Crystal & Space group & Functional & Shear modulus [GPa] \\
\hline
triclinic InNiPtPbSe2S3 & P-1 & ML-r2SCAN+rVV10 & 22 \\
monoclinic YbHoP2 & Cm & ML-PBEsol & 55 \\
orthorhombic Y2Rh2Al & Immm & ML-r2SCAN & 35 \\
CrInGaCu9Pd6 & P-3m1 & ML-r2SCAN & 49 \\
tetragonal ScTiAu4 & P4/mmm & ML-r2SCAN & 53 \\
NiPt3Ag2 & P-3m1 & ML-r2SCAN & 63 \\
triclinic TaNbSb4O12 & P1 & ML-r2SCAN & 55 \\
SrCoAgGe & P4/nmm & ML-PBEsol & 27 \\